Surrogate-model predictions

| compound | space group | system | functional | remark | result |
|---|---|---|---|---|---|
| 3C-SiC | - | Cl_C substitution next to a sulfur atom occupying a carbon site | ML-predicted HSE06 | shallow levels aren't counted | ε(+3/+2) referenced to the valence band edge 1.82 eV |
| monoclinic HfO2 | P21/c | complex of substitutional arsenic on the oxygen sublattice and substitutional tantalum on the hafnium sublattice | ML-HSE06 | - | stabilization energy of the pair in As_O(-1) + Ta_Hf(-1) → As_O–Ta_Hf(-2) 0.44 eV |
| alpha-Al2O3 | R-3c | Te at an O site next to the Al vacancy | ML-estimated HSE06 | shallow levels aren't counted | ε(-2/-3) − E_V 3.75 eV |